Values estimated by a neural network (not simulated directly).

ML-r2SCAN+rVV10 run on a-Ni18As22Sb32Te28 (remark: a learned potential made the glass) finished: mass density (ρ) = 5.9 g/cm³